- Au (111)/AlN (11−20) (wurtzite structure) interface: ML-r²SCAN+rVV10 with HSE06 band edges electron barrier 3.3 eV
- Pb (001)/Y2Si2O7 (110) (thortveitite structure) interface: ML-r²SCAN+rVV10 with HSE06 band edges electron barrier 2.6 eV